Estimated by a model fitted to DFT

crystal  method  remark  interfacial work of separation [J m⁻²]
TiSi2 (010) (Cmcm) covered by YPd3 (100)  ML-estimated r2SCAN+rVV10  -  4
V3B4 (110) covered by NbAu2 (11-20)  ML-estimated r2SCAN+rVV10  -  3.9
SiO2 (101) (P41212) covered by FeNi3 (111)  ML-estimated r2SCAN+rVV10  this method failed a lab check: work of separation  2
rock salt-type MgO (110)/Sr (111) interface  ML-estimated r2SCAN+rVV10  this method failed a lab check: a work of adhesion's change between two substrates  1.5
Im-3m Li(110) on Fd-3m LaPt2(100)  ML-estimated r2SCAN+rVV10  -  2.1
Fm-3m Co2MnSi(110) on Fm-3m LaSe(100)  ML-estimated r2SCAN+rVV10  -  2
Cmcm CaTi2O4(010) on Cmcm Zr3AlN(001)  ML-estimated r2SCAN+rVV10  -  3
Xe (111) covered by YB12 (100)  ML-estimated r2SCAN+rVV10  this method failed a lab check: work of separation  0.2
Ta (100) covered by Hf2Si (101)  ML-estimated r2SCAN+rVV10  -  4.2
cubic perovskite-type SrVO3 (110)/Al3Sc (111) interface  ML-estimated r2SCAN+rVV10  this method has passed no lab check, and failed one on pairs that react  1.6
Cmc21 SrBi2Ta2O9(100) on F-43m ZnS(100)  ML-estimated r2SCAN+rVV10  -  1.5
TaN (11-20) (P-62m) covered by Ag (110)  ML-estimated r2SCAN+rVV10  -  1.4
Fm-3m K2S(110) on P42/nmc ZrO2(001)  ML-estimated r2SCAN+rVV10  -  0.6
Ni3C (11-23) covered by NdCd (111)  ML-estimated r2SCAN+rVV10  -  3.4
SrCN2 (01-12) covered by PtSb (10-11)  ML-estimated r2SCAN+rVV10  this method failed a lab check: work of separation  0.7
V (110) covered by LaBi (100)  ML-estimated r2SCAN+rVV10  -  2.1
LaGaO3 (100) covered by K2SiF6 (110)  ML-estimated r2SCAN+rVV10  -  0.5
KO (010) covered by NiO (100)  ML-estimated r2SCAN+rVV10  -  0.5
BaGeF6 (10-10) covered by V3Sn (100)  ML-estimated r2SCAN+rVV10  this method failed a lab check: work of separation  0.9
SrAgP (0001) covered by TiSi2 (021) (Cmcm)  ML-estimated r2SCAN+rVV10  this method failed a lab check: work of separation  1.7
BiI3 (01-12) covered by orthorhombic BaTiO3 (010)  ML-estimated r2SCAN+rVV10  -  0.5
SiC (110) (zinc blende type)/La (001) interface  ML-estimated r2SCAN+rVV10  this method failed its lab check  2.8
HoRh (111) covered by YbSi2 (11-20)  ML-estimated r2SCAN+rVV10  -  3.2
ScGe2 (010) covered by PdTe (10-10)  ML-estimated r2SCAN+rVV10  -  1.6